Estimated by a model fitted to DFT

crystal & method & remark & work per unit area to separate the interface into two free surfaces [J/m^2] \\
\hline
cubic AlSb(111)B/orthorhombic BaI$_{2}$(001) & ML-r2SCAN+rVV10 & - & 0.36 \\
rhombohedral Sb(0001)/orthorhombic Y$_{4}$C$_{5}$(110) & ML-r2SCAN+rVV10 & - & 1.02 \\
P21/c HfO2(10-1) on Cmcm Ca3VN3(100) & ML-r2SCAN+rVV10 & - & 1.45 \\
orthorhombic SrSn(001)/cubic Co(110) & ML-r2SCAN+rVV10 & - & 1.9 \\
monoclinic NbSb$_{2}$(20$\bar{1}$)/cubic InTe(110) & ML-r2SCAN+rVV10 & - & 0.81 \\
orthorhombic CuSe$_{2}$(001)/rhombohedral Bi(0001) & ML-r2SCAN+rVV10 & - & 0.48 \\
P-62m Pt2Ge(10-10) on I4/m Nb5Se4(110) & ML-r2SCAN+rVV10 & - & 1.75 \\
rhombohedral RbLaSe$_{2}$(11$\bar{2}$0)/cubic InSb(110) & ML-r2SCAN+rVV10 & - & 0.83 \\
hexagonal Pr(0001)/cubic ZrIr$_{3}$(111) & ML-r2SCAN+rVV10 & - & 3.52 \\
hexagonal TiB$_{2}$(0001)/tetragonal TiAl(110) & ML-r2SCAN+rVV10 & - & 5.03 \\
hexagonal NbN(10$\bar{1}$0)/orthorhombic Ta$_{5}$B$_{6}$(111) & ML-r2SCAN+rVV10 & - & 2.69 \\
hexagonal Sr(0001)/cubic Ni$_{3}$Si(111) & ML-r2SCAN+rVV10 & - & 2.33 \\
rhombohedral LiPb(11$\bar{2}$0)/tetragonal SrTiN$_{2}$(001) & ML-r2SCAN+rVV10 & this method failed a lab check: work of separation & 0.67 \\
cubic InAs(110)/rhombohedral IrF$_{3}$(10$\bar{1}$4) & ML-r2SCAN+rVV10 & - & 2.33 \\
cubic LaPb$_{3}$(110)/cubic Nb$_{3}$Al$_{2}$C(100) & ML-r2SCAN+rVV10 & - & 2.03 \\
tetragonal Cu$_{2}$ZnSnS$_{4}$(100)/monoclinic Cu$_{2}$GeS$_{3}$(010) & ML-r2SCAN+rVV10 & - & 0.65 \\
orthorhombic MgTi$_{2}$O$_{5}$(001)/tetragonal Li$_{2}$CN$_{2}$(101) & ML-r2SCAN+rVV10 & - & 1.44 \\
tetragonal NbAs(001)/cubic Ni$_{3}$Si(100) & ML-r2SCAN+rVV10 & - & 5.24 \\
tetragonal TaO$_{2}$(100)/tetragonal MoO$_{2}$(001) & ML-r2SCAN+rVV10 & - & 1.4 \\
P-3m1 Sc2C(0001) on R-3m Sr2NBr(0001) & ML-r2SCAN+rVV10 & this method failed a lab check: work of separation & 0.97 \\
cubic Fe$_{4}$N(100)/tetragonal Zr$_{2}$Ni(101) & ML-r2SCAN+rVV10 & - & 4.24 \\
tetragonal WSi$_{2}$(101)/orthorhombic SrH$_{2}$(011) & ML-r2SCAN+rVV10 & this method failed a lab check: work of separation & 1.29 \\
C2/c ZnSiO3(100) on I41/amd TaBO4(110) & ML-r2SCAN+rVV10 & - & 1.24 \\
hexagonal ScTe(10$\bar{1}$0)/orthorhombic La$_{4}$O$_{4}$Se$_{3}$(100) & ML-r2SCAN+rVV10 & this method failed a lab check: work of separation & 0.92 \\